A fitted model's guesses for possibly hypothetical materials (not calculations)

* a-(Al<sub>2</sub>O<sub>3</sub>)<sub>0.419</sub>(La<sub>2</sub>O<sub>3</sub>)<sub>0.291</sub>(TiO<sub>2</sub>)<sub>0.291</sub>: ML-r²SCAN with HSE06's shift (remark: a learned potential made the glass; this method failed a lab check) predicted Tauc gap 4.7 eV
* Pr5IrTa2 (space group Pbam): ML-r²SCAN plasma frequency 2.2 eV
* Rb<sub>3</sub>GePSe<sub>7</sub> (space group P-1), point defect As<sub>Se</sub>: ML-r²SCAN+rVV10 with HSE06 band edges (remark: further charges may be stable) transition level above valence band (+1/0) 0.6 eV
* GaSb/InP<sub>0.5</sub>As<sub>0.5</sub> heterojunction, (001) orientation, at the in-plane lattice constant of InAs: ML-HSE06 with spin–orbit coupling (remark: this method failed a lab check) electron barrier from the first layer into the second -0.7 eV
* F-43m ZnS(110) on a P2<sub>1</sub>/c TaON(11-1) substrate: ML-r²SCAN+rVV10 (remark: this method failed a lab check) work of separation 0.7 J/m²
* a-(MgO)<sub>0.726</sub>(La<sub>2</sub>O<sub>3</sub>)<sub>0.274</sub>: an ML model of a learned potential density 4.7 g/cm³
* Ni2P on GaN(000-1): ML-r²SCAN interface energy 1.4 J/m²
* Be<sub>8</sub>MnN<sub>6</sub> (space group P6<sub>3</sub>/mcm), point defect Al<sub>Be</sub>: an ML model of the study of a defect (r²SCAN, against HSE06's band edges, with one trapped carrier's self-interaction removed) (remark: further charges may be stable) defect's formation energy in mid-gap, under the growth that favours it 1.5 eV
* KYO<sub>2</sub> (space group P6<sub>3</sub>/mmc): ML-r²SCANh static dielectric constant 13
* Cs(N<sub>2</sub>O<sub>3</sub>)(NO<sub>3</sub>) (space group Pmn2<sub>1</sub>): ML-r²SCANh electronic permittivity 2.2
* caesium tetrabromocadmate (space group I4/mmm): ML-HSE06 electronic permittivity 3.0
* Cl1 K3 O3 P1 Rb1 (space group P213): ML-r²SCAN predicted band gap 3.6 eV
* SrRh<sub>2</sub>Ga<sub>10</sub> (space group Cmcm): ML-r²SCAN plasma frequency 3.0 eV
* Ga4Ge2Pd9Ru9 (space group P4/mmm): ML-r²SCAN bulk modulus 215 GPa
* LaGaTe3 (space group R3m): ML-r²SCAN+rVV10 (remark: without LO-TO splitting) highest zone-center phonon 205 cm⁻¹
* Cu2CdGeSe3O (space group Cm): ML-r²SCAN electronic permittivity 10
* interface between Hf<sub>2</sub>Ga<sub>3</sub> and CdS(10-10): ML-r²SCAN interface energy 0.2 J/m²
* Y<sub>4</sub>CoIr (space group C2/c): ML-HSE06 predicted band gap 0.0 eV
* 1L PtS<sub>2</sub> supported on Mg(0001): ML-r²SCAN+rVV10 unrelaxed work of separation 2.0 J/m²
* interface between YAs and BP(001): ML-r²SCAN interface energy 1.3 J/m²
* KMo(AsO<sub>4</sub>)<sub>2</sub> (space group C2/m), temp. 300 K: ML-r²SCAN+U isotopically pure lattice thermal conductivity 1.5 W/(m K)
* Ca<sub>2</sub>CoSi (space group R3m), (10-11) facet: ML-r²SCAN surface energy 0.7 J/m²
* RaSbO2At (space group Cmcm), (001) surface, from the bulk band edges: ML-HSE06 ionization energy 5.3 eV
* Cr(110) on Si2N2O(010) (sinoite structure): ML-r²SCAN+rVV10 with HSE06 band edges electron barrier 3.8 eV
* Nb<sub>2</sub>S (space group Fmm2), S_Nb–Nb_S double antisite, charge: 0: ML-r²SCAN energy to exchange two nearby atoms 3.6 eV
* ZrTi<sub>4</sub>Ga<sub>2</sub> (space group Cmmm), (221) facet: ML-r²SCAN work function 4.1 eV
* Bi<sub>2</sub>OS<sub>2</sub> (space group C2/m): ML-r²SCAN+rVV10 formation energy -0.7 eV per atom
* amorphous Si72Zr16Co12 oxynitride with 16% N: ML-r²SCAN with HSE06's shift (remark: a learned potential made the glass; this method failed a lab check) predicted Tauc gap 4.6 eV
* LiSrP (space group Pnma), (100) facet: ML-r²SCAN+U surface energy 0.8 J/m²
* Tb<sub>3</sub>BeGeOs<sub>2</sub> (space group Pm), Be_Os–Os_Be double antisite, charge: 0: ML-r²SCAN energy to exchange two nearby atoms 0.6 eV
* C<sub>5</sub>H<sub>5</sub>BO<sub>4</sub> (space group P2<sub>1</sub>/c): ML-r²SCAN+rVV10 electron effective mass 5 electron masses
* Pr5TaHg3Mo7 (space group Pm): ML-PBEsol shear modulus 32 GPa